Estimated by a model fitted to DFT

We ran ML-r2SCAN on Nb on interstitial sites with charge +3 in rutile SnO2 and found that its long-range migration barrier is 1.18 eV.
We ran ML-estimated r2SCAN on mobile interstitial Ta in the +3 charge state in La2O3 (hexagonal) and found that its migration barrier is 1.92 eV.
We ran ML-predicted r2SCAN on F_i carrying total charge +1 in SiO2 (α-quartz) and found that its rate-limiting migration barrier is 1.1 eV.
We ran ML-r2SCAN on Na_Au bound to a nearest-neighbour Au vacancy in fcc Au and found that its migration energy is 0.83 eV.
When diffusion of interstitial vanadium in tetragonal zirconium silicate (I41/amd) (zircon-type, neutral charge state) is calculated with estimated DFT (r2SCAN), the migration barrier is 0.86 eV.
We ran ML-estimated HSE06 on interstitial W diffusion in HfO2 (P21/c) (monoclinic, charge +6) and found that its migration barrier is 2.56 eV.
We ran estimated r2SCAN on the 0 state of vacancy-assisted As on C sites (with V_C) in SiC (P63mc) (4H) and found that its activation energy for migration is 3.87 eV.
We ran ML-estimated r2SCAN on the Y_Co–V_Co complex in hcp Co and found that its migration barrier is 1.23 eV.
When interstitial N atoms, q = 0 in GeO2 (rutile) is calculated with estimated r2SCAN, the migration enthalpy is 1.26 eV.
When interstitially diffusing Mn, q = +1 in zinc-blende InP is calculated with ML-predicted r2SCAN, the rate-limiting migration barrier is 0.68 eV.
When the interstitial Sc atom in charge state +3 in anatase TiO2 is calculated with ML-HSE06, the migration barrier is 1.24 eV.
When substitutional F on the Te sublattice diffusing with a Te vacancy in charge state +3 in CdTe (zinc-blende) is calculated with estimated r2SCAN, the diffusion barrier is 1.12 eV.
We ran estimated r2SCAN on Cl on O moving with a neighbouring V_O [+1] in bixbyite Y2O3 and found that its migration barrier is 2.69 eV.
We ran ML-estimated r2SCAN on S hopping via vacancies in LiTaO3 (R3c) (rhombohedral, on O's site, paired with a vacancy of O, charge +2) and found that its migration energy is 2.13 eV.
We ran ML-predicted r2SCAN on interstitially diffusing Pd in the +1 charge state in GaSb (zinc-blende) and found that its migration barrier is 0.22 eV.
We ran ML-r2SCAN on Ga(i) with charge -1 in Al2O3 (R-3c) (corundum) and found that its migration enthalpy is 1.71 eV.
When Au_Ag–V_Ag pair in Ag (Fm-3m) (fcc) is calculated with estimated r2SCAN, the kinetic barrier to long-range diffusion is 0.71 eV.
We ran ML-estimated r2SCAN on Br_int with charge -1 in YOF (R-3m) (rhombohedral) and found that its long-range migration barrier is 1.24 eV.
When the H_Rh-V_Rh pair in Rh (Fm-3m) (fcc) is calculated with ML-estimated r2SCAN, the diffusion barrier is 0.89 eV.
When the 0 state of the interstitial B atom in Si3N4 (β-phase) is calculated with ML-predicted r2SCAN, the diffusion barrier is 0.97 eV.
When migration of interstitial Zr in C (Fd-3m) (diamond-cubic, charge +1) is calculated with estimated r2SCAN, the hopping barrier for long-range diffusion is 2.38 eV.
When Nb(i) carrying total charge 0 in Si (diamond-cubic) is calculated with estimated r2SCAN, the migration energy is 2.3 eV.
We ran ML-predicted r2SCAN on Ge_Zr + V_Zr complex in rock-salt ZrN and found that its migration barrier is 3.19 eV.
We ran ML-predicted r2SCAN on vacancy-assisted Ti on Zn sites (with V_Zn) in charge state 0 in ZnS (zinc-blende) and found that its hopping barrier for long-range diffusion is 1.5 eV.